These calculated values have been blurred a little, so none is exact

Crystal & Space group & System & Theory & Remark & Result \\
\hline
monoclinic HfO2 & P21/c & single Nb atom replacing Hf adjacent to one Y atom in place of a host Hf atom & approximate HSE06 & - & -1/-2 ionization level above the VBM 4.61 eV \\
4H-SiC & P63mc & B_C-C_i pair & approximate HSE06 & B_C–C_i(+1) has rearranged away from the named sites & fixed-charge binding energy for B_C(-1) + C_i(+2) → B_C–C_i(+1) 3.37 eV \\